Surrogate-model predictions for known or invented materials:

Calculations on the β-Al0.5In0.5GaO3/β-Al0.25Ga1.75O3 interface, (001) orientation, at the in-plane lattice constant of β-Al0.75Ga1.25O3 with an ML model of a dielectric-dependent hybrid + spin-orbit coupling (remark: this method failed a lab check) yield an electron barrier from the first layer into the second of 0.33 eV.
Calculations on the KTa0.5Nb0.5O3/NaSbO3 interface, (001) orientation, at the in-plane lattice constant of GdScO3 with an ML model of a dielectric-dependent hybrid + spin-orbit coupling (remark: this method failed a lab check) yield an electron barrier from the first layer into the second of -0.86 eV.
Calculations on the β-AlGaO3/β-Al1.5In0.25Ga0.25O3 interface, (001) orientation, at the in-plane lattice constant of β-In0.25Ga1.75O3 with an ML model of a dielectric-dependent hybrid + spin-orbit coupling (remark: this method failed a lab check) yield an electron barrier from the first layer into the second of 0.02 eV.
Calculations on the LaAl0.75Y0.25O3/K0.5Ag0.5Ta0.25Nb0.75O3 interface, (001) orientation, at the in-plane lattice constant of AgSbO3 with an ML model of a dielectric-dependent hybrid + spin-orbit coupling (remark: this method failed a lab check) yield an electron barrier from the first layer into the second of -3.20 eV.
Calculations on the CaSnO3/K0.5Ag0.5NbO3 interface, (001) orientation, at the in-plane lattice constant of Sr0.5Pb0.5SnO3 with an ML model of a dielectric-dependent hybrid + spin-orbit coupling (remark: this method failed a lab check) yield an electron barrier from the first layer into the second of -0.88 eV.
Calculations on the PbZr0.25Ti0.75O3/Ba0.5Ca0.5Hf0.75Ti0.25O3 interface, (001) orientation, at the in-plane lattice constant of SrTiO3 with an ML model of a dielectric-dependent hybrid + spin-orbit coupling (remark: this method failed a lab check) yield an electron barrier from the first layer into the second of 0.91 eV.
With an ML model of a dielectric-dependent hybrid + spin-orbit coupling, we obtain for the PbSnO3/LaScO3 interface, (001) orientation, at the in-plane lattice constant of LaInO3 (remark: this method failed a lab check) an electron barrier from the first layer into the second of 2.61 eV.
Calculations on the PbSnO3/PbHf0.25Ge0.75O3 interface, (001) orientation, at the in-plane lattice constant of Ba0.5Pb0.5TiO3 with an ML model of a dielectric-dependent hybrid + spin-orbit coupling (remark: this method failed a lab check) yield an electron barrier from the first layer into the second of 0.15 eV.
With an ML model of a dielectric-dependent hybrid + spin-orbit coupling, we obtain for β-Al0.25In0.5Ga1.25O3/β-Al1.25In0.5Ga0.25O3 on β-Al0.75Ga1.25O3(−201) (remark: this method failed a lab check) an electron barrier from the first layer into the second of 0.67 eV.
Calculations on the LaScO3/LaAl0.5Sc0.5O3 interface, (001) orientation, at the in-plane lattice constant of NaTa0.25Nb0.75O3 with an ML model of a dielectric-dependent hybrid + spin-orbit coupling (remark: this method failed a lab check) yield an electron barrier from the first layer into the second of 0.06 eV.
Calculations on the LaSc0.75In0.25O3/PbHf0.25Ti0.75O3 interface, (001) orientation, at the in-plane lattice constant of BaSnO3 with an ML model of a dielectric-dependent hybrid + spin-orbit coupling (remark: this method failed a lab check) yield an electron barrier from the first layer into the second of -2.86 eV.
With an ML model of a dielectric-dependent hybrid + spin-orbit coupling, we obtain for the β-Al1.5Ga0.5O3/β-AlIn0.5Ga0.5O3 interface, (010) orientation, at the in-plane lattice constant of β-Ga2O3 (remark: this method failed a lab check) an electron barrier from the first layer into the second of -1.44 eV.
Calculations on the KTaO3/PbHf0.25Ti0.75O3 interface, (001) orientation, at the in-plane lattice constant of Ba0.5Ca0.5HfO3 with an ML model of a dielectric-dependent hybrid + spin-orbit coupling (remark: this method failed a lab check) yield an electron barrier from the first layer into the second of -0.26 eV.
Calculations on the SrSnO3/BiScO3 interface, (001) orientation, at the in-plane lattice constant of GdScO3 with an ML model of a dielectric-dependent hybrid + spin-orbit coupling (remark: this method failed a lab check) yield an electron barrier from the first layer into the second of 0.56 eV.
With an ML model of a dielectric-dependent hybrid + spin-orbit coupling, we obtain for the Ba0.5Sr0.5ZrO3/BaSnO3 interface, (001) orientation, at the in-plane lattice constant of KNbO3 (remark: this method failed a lab check) an electron barrier from the first layer into the second of -2.13 eV.
Calculations on the β-Al0.5Ga1.5O3/β-In0.5Ga1.5O3 interface, (−201) orientation, at the in-plane lattice constant of β-Al0.5Ga1.5O3 with an ML model of a dielectric-dependent hybrid + spin-orbit coupling (remark: this method failed a lab check) yield an electron barrier from the first layer into the second of -0.60 eV.
With an ML model of a dielectric-dependent hybrid + spin-orbit coupling, we obtain for the β-Al1.25In0.25Ga0.5O3/β-In0.25Ga1.75O3 interface, (010) orientation, at the in-plane lattice constant of β-Al0.5In0.25Ga1.25O3 (remark: this method failed a lab check) an electron barrier from the first layer into the second of -0.95 eV.
Calculations on the NaSbO3/PbSnO3 interface, (001) orientation, at the in-plane lattice constant of CaHfO3 with an ML model of a dielectric-dependent hybrid + spin-orbit coupling (remark: this method failed a lab check) yield an electron barrier from the first layer into the second of 1.34 eV.
With an ML model of a dielectric-dependent hybrid + spin-orbit coupling, we obtain for the PbTiO3/Ba0.5Pb0.5TiO3 interface, (001) orientation, at the in-plane lattice constant of SrTiO3 (remark: this method failed a lab check) an electron barrier from the first layer into the second of -0.08 eV.
Calculations on Ba0.5Sr0.5TiO3/YInO3 on Sr0.5Pb0.5Sn0.75Ti0.25O3(001) with an ML model of a dielectric-dependent hybrid + spin-orbit coupling (remark: this method failed a lab check) yield an electron barrier from the first layer into the second of 1.32 eV.
Calculations on the NaTaO3/SrHf0.75Sn0.25O3 interface, (001) orientation, at the in-plane lattice constant of NdScO3 with an ML model of a dielectric-dependent hybrid + spin-orbit coupling (remark: this method failed a lab check) yield an electron barrier from the first layer into the second of 2.24 eV.
With an ML model of a dielectric-dependent hybrid + spin-orbit coupling, we obtain for the Ba0.5Sr0.5HfO3/SrSnO3 interface, (001) orientation, at the in-plane lattice constant of La0.5Bi0.5In0.5Y0.5O3 (remark: this method failed a lab check) an electron barrier from the first layer into the second of -2.18 eV.
With an ML model of a dielectric-dependent hybrid + spin-orbit coupling, we obtain for the KTa0.5Nb0.5O3/PbZr0.75Sn0.25O3 interface, (001) orientation, at the in-plane lattice constant of PbZrO3 (remark: this method failed a lab check) an electron barrier from the first layer into the second of 0.93 eV.
Calculations on the SrZr0.25Hf0.75O3/SrSnO3 interface, (001) orientation, at the in-plane lattice constant of SrTiO3 with an ML model of a dielectric-dependent hybrid + spin-orbit coupling (remark: this method failed a lab check) yield an electron barrier from the first layer into the second of -1.87 eV.